# Machine-learning estimates for real and hypothetical materials (not simulated directly)

NaZnGeO3(OH) [P212121] was studied in ML-r2SCAN, where its elastic constant (C66) equals 32.1 GPa.
Within ML-r2SCAN, Sr2ZnGe2O7 melilite is found to have an elastic constant (C66) of 44.0 GPa.
BaAl2Si2 [Cmcm, orthorhombic] was studied in ML-r2SCAN, where its elastic constant (C66) equals 37.9 GPa.
ZrPtAl4 [Pmma, orthorhombic] was studied in ML-r2SCAN, where its elastic constant (C66) equals 71.8 GPa.
Within ML-r2SCAN, YNi4P2 [P42/mnm, tetragonal] is found to have an elastic constant (C66) of 95.4 GPa.
Within ML-r2SCAN+rVV10 and r2SCAN, Mg8SiAs6 [I-42m, tetragonal] is found to have an elastic constant (C66) of 28.4 GPa.
Nb3AuSn4 [Pmmm, orthorhombic] was studied in ML-r2SCAN, where its elastic constant (C66) equals 72.5 GPa.
Within ML-r2SCAN+rVV10, LaGaSb2 [P4/mmm, tetragonal] is found to have an elastic constant (C66) of 35.0 GPa.
Within ML-r2SCAN, Sc3Mg3In2 [Pmmm, orthorhombic] is found to have an elastic constant (C66) of 56.0 GPa.
TmZnCu3 [Cmmm, orthorhombic] was studied in ML-r2SCAN, where its elastic constant (C66) equals 45.5 GPa.
BaCa3Ti5NiP2O19 [P1] was studied in ML-r2SCAN, where its elastic constant (C66) equals 58.8 GPa.
Ca2Co3Ir2B4 [Fmmm, orthorhombic] was studied in ML-r2SCAN, where its elastic constant (C66) equals 92.6 GPa.
Within ML-r2SCAN, ScHfSn2 [P4/mmm, tetragonal] is found to have an elastic constant (C66) of 55.9 GPa.
TlNbOCl4 [C2, monoclinic] was studied in ML-r2SCAN+rVV10, where its elastic constant (C66) equals 11.9 GPa.
Within ML-r2SCAN, Ca3Mg3Sc6Ag2 [Cm, monoclinic] is found to have an elastic constant (C66) of 26.0 GPa.
La5Co2Pt [I4/mcm, tetragonal] was studied in ML-r2SCAN, where its elastic constant (C66) equals 10.2 GPa.
Within ML-r2SCAN+rVV10, Ba4TeSe2O [Imma, orthorhombic] is found to have an elastic constant (C66) of 20.6 GPa.
CrGa3 [P42/mnm, tetragonal] was studied in ML-r2SCAN, where its elastic constant (C66) equals 70.0 GPa.
La6Sc4In9Si2Ni3 [P4/mmm, tetragonal] was studied in ML-r2SCAN, where its elastic constant (C66) equals 46.3 GPa.
Within ML-r2SCAN, TaGe2Au3 [P4/mmm, tetragonal] is found to have an elastic constant (C66) of 31.3 GPa.
Within ML-r2SCAN, Ca2LaCr6Re7Pd3 [Pmm2, orthorhombic] is found to have an elastic constant (C66) of 58.0 GPa.
C9H11ClAs4 [P-1, triclinic] was studied in ML-r2SCAN+rVV10, where its elastic constant (C66) equals 5.7 GPa.
Within ML-r2SCAN, Ba2AsO3N [Cmcm, orthorhombic] is found to have an elastic constant (C66) of 36.9 GPa.
HgSn4Te2Pd [P2/m, monoclinic] was studied in ML-r2SCAN+rVV10, where its elastic constant (C66) equals 22.9 GPa.
Y5GeS4 [Immm, orthorhombic] was studied in ML-r2SCAN, where its elastic constant (C66) equals 41.9 GPa.
Within ML-r2SCAN, Cu2Ga9 [Pc, monoclinic] is found to have an elastic constant (C66) of 29.3 GPa.
Sc5Al2Bi2 [Cmce, orthorhombic] was studied in ML-r2SCAN, where its elastic constant (C66) equals 37.0 GPa.
Within ML-r2SCAN+U, LuZnO4 [Pnc2, orthorhombic] is found to have an elastic constant (C66) of 56.9 GPa.
Rb2PdF6 [C2/c] was studied in ML-r2SCAN, where its elastic constant (C66) equals 12.7 GPa.
Within ML-r2SCAN, KTi6Te8 [P1, triclinic] is found to have an elastic constant (C66) of 29.4 GPa.
Within ML-r2SCAN, Y3CuAu3 [Imm2, orthorhombic] is found to have an elastic constant (C66) of 30.1 GPa.
Within ML-r2SCAN, Na2B2Se5 [C2/c, monoclinic] is found to have an elastic constant (C66) of 10.6 GPa.